Learned estimates of DFT results for known or invented materials

We ran ML-r2SCAN with HSE06's shift on amorphous In7S58Te35 (remark: a learned potential made the glass; this method failed a lab check) and found that its predicted Tauc gap is 0.83 eV.
We ran ML-r2SCAN with HSE06's shift on (B0.73Al0.27)2O3 glass (remark: a learned potential made the glass; this method failed a lab check) and found that its predicted Tauc gap is 7.30 eV.